Neural-network predictions for known or invented materials (not calculations):

ML-r2SCAN run on Ni3CdGe2 (space group P6/mmm), (10-10) surface finished: surface energy = 1.29 J/m2
ML-r2SCAN run on Ba6MgSn(BO3)6(10-17) surface (space group R-3, no. 148) finished: surface energy = 0.85 J/m2